Machine-learning estimates, not calculations

ML-predicted r2SCAN+rVV10 run on Pm-3m VRh3 (100) with a Pm-3m LaZn (110) overlayer finished: work of separation per unit area = 3.8 J m⁻²
ML-predicted r2SCAN+rVV10 run on Re (0001)–Ta2Si (101) interface (remark: this method has passed no lab check, and failed one on pairs that react) finished: interface separation energy = 4.94 J m⁻²